At the ML-r2SCAN level, Ba3Cu9Hg3Pd8Au3 [I4/mmm] shows a mean sound speed of 1.84 km/s.
According to ML-r2SCAN, SrCoSi2O6 [C2/c] has a mean sound speed of 4.33 km/s.
According to ML-r2SCAN, Ti2RhPtGa2 [P-6m2] has a mean sound speed of 2.45 km/s.
According to ML-r2SCAN+rVV10, NbCoSbSe5 [P2/m] has a mean sound speed of 1.98 km/s.
At the ML-r2SCAN level, RbHAs2O6 [P21/c] shows a mean sound speed of 2.38 km/s.
According to ML-r2SCAN, La4ScIn5 [P4/mmm] has a mean sound speed of 2.08 km/s.
At the ML-r2SCAN level, YPd2Si2C [I4/mmm] shows a mean sound speed of 3.22 km/s.
At the ML-r2SCAN level, RbMnO4 [Pnma] shows a mean sound speed of 1.66 km/s.